Properties predicted by machine learning

Task: estimate the ML-r²SCAN+rVV10 result for GeIr2S6 (I-42d).
Answer: shear modulus 46.4 GPa

Q: What does ML-r²SCAN on a learned potential's paths give for O migration by the vacancy mechanism in CaO (Fm-3m) (charge: -2, path: the easiest)?
A: The migration barrier is 2.02 eV.

Task: estimate the ML-DFT-r2SCAN result for NaSc2TaN4 (R-3m).
Answer: bulk modulus 165 GPa

Task: estimate the ML-DFT-r2SCAN result for the point defect V_O (q = 0) in RbNa2NbO4 (P2_1/m) (oxygen-rich environment).
Answer: formation energy 5.83 eV

Q: What does ML-DFT-HSE06 give for Ba3MoN3 (Imm2)?
A: The estimated band gap is 0.00 eV.

Task: estimate the ML-r²SCAN+rVV10 with HSE06 band edges result for Cu on In's site in K3InAs2 (P-1) (remark: further charges may be stable).
Answer: transition level above valence band (+1/0) 0.32 eV

Q: What does ML-DFT-r2SCAN give for Mg2La on ZnSe(001)?
A: The interface energy is -1.97 J/m².

Q: What does ML-r²SCAN+rVV10 with HSE06 band edges give for Pa-3 SrN2O6(110) on F-43m InP(100)?
A: The valence offset (film less substrate) is -4.23 eV.

Q: What does ML-DFT-r2SCAN give for YW2ZrC2N2 (P2_1/m)?
A: The formation energy is -0.94 eV/atom.

Q: What does ML-r²SCAN with HSE06 band edges give for the Hf/diamond(111) metal-semiconductor junction (remark: this method failed a lab check)?
A: The electron barrier is 4.10 eV.

Task: estimate the ML-r²SCAN+rVV10 result for ZrSiSe/ML GaS.
Answer: unrelaxed work of separation 0.25 J/m²

Task: estimate the ML-DFT-r2SCAN result for the (211) surface of Ca2ZnAg7 (P-4m2).
Answer: surface energy 0.79 J/m2

Q: What does ML-r²SCAN+U give for Cs6Cr2O7 (P2_1/c)?
A: The bulk modulus is 32.3 GPa.

Task: estimate the ML-r²SCAN+rVV10 result for R-3m YOF(0001) on P2_1/c Ba2Bi2O5(100) (remark: this method failed a lab check).
Answer: work of separation 0.50 J/m²

Q: What does ML-DFT-r2SCAN give for the (110) surface of Mo3MgO (Pm-3m)?
A: The work function is 4.01 eV.

Q: What does ML-r²SCAN+rVV10 give for Be(0001)/Nb2O5(100) (remark: this method failed a lab check)?
A: The work of separation is 1.16 J/m².